Machine-learning estimates, not calculations

Task: estimate the ML-estimated r2SCAN+rVV10 result for an orthorhombic ScGe(001)/tetragonal WSi₂(001) junction.
Answer: work per unit area to separate the interface into two free surfaces 2.41 J/m2

Task: estimate the ML-estimated r2SCAN+rVV10 result for a cubic BaMoO₃(100)/cubic CaTe(100) junction (remark: this method failed a lab check: work of separation).
Answer: work per unit area to separate the interface into two free surfaces 0.89 J/m2

Task: estimate the ML-estimated r2SCAN+rVV10 result for a cubic CoAl(110)/rhombohedral BaGeF₆(112̄0) junction (remark: this method failed a lab check: work of separation).
Answer: work per unit area to separate the interface into two free surfaces 0.48 J/m2

Q: What does ML-estimated r2SCAN+rVV10 give for a fcc Pd(100)/cubic HoTl(100) junction?
A: The work per unit area to separate the interface into two free surfaces is 4.57 J/m2.

Task: estimate the ML-estimated r2SCAN+rVV10 result for Pm-3m SmRh(110) on P213 CoSi(110).
Answer: work per unit area to separate the interface into two free surfaces 3.15 J/m2

Q: What does ML-estimated r2SCAN+rVV10 give for an orthorhombic Ni₃B(001)/cementite-type Cr₃C(010) junction?
A: The work per unit area to separate the interface into two free surfaces is 5.61 J/m2.

Q: What does ML-estimated r2SCAN+rVV10 give for P-3m1 HfTe2(0001) on Pnma NiGe(011)?
A: The work per unit area to separate the interface into two free surfaces is 0.54 J/m2.

Q: What does ML-estimated r2SCAN+rVV10 give for P-3m1 PtTe2(0001) on P-6m2 WC(10-10)?
A: The work per unit area to separate the interface into two free surfaces is 1.03 J/m2.